Compound & Functional & Remark & Ideal work of separation (W_sep) [J m-2] \\
\hline
P-4m2 HgCdTe2(100) [zincblende (110)]/P21/c Bi2O3(010) interface & ML-r2SCAN+rVV10 & this method failed a lab check & 0.34 \\